trigonal Fe3V2AlCa2O11 in #156 by ML-r²SCAN+U and HSE06 => static dielectric constant ε_0 20.1
chalcopyrite GaLiSe2 by ML-r²SCANh => static dielectric constant ε_0 7.8
Ba4Sr2Ge2RhO13 in P-421m by ML-r²SCAN+U, with HSE06's ε∞ => static dielectric constant ε_0 17.9
DyInAs2S8 in P222 by ML-r²SCAN and r²SCAN+rVV10 => static dielectric constant ε_0 8.3
triclinic BiDyAsNO8 in #2 by ML-r2SCAN meta-GGA => static dielectric constant ε_0 13.6
NiInO3 in R3 by ML-r2SCAN meta-GGA => static dielectric constant ε_0 17.1
monoclinic Mo2ZrO8 in #15 by ML-r2SCAN meta-GGA => static dielectric constant ε_0 14.5
orthorhombic VCoO3 in #62 by ML-r²SCAN+U, with HSE06's ε∞ => static dielectric constant ε_0 29.8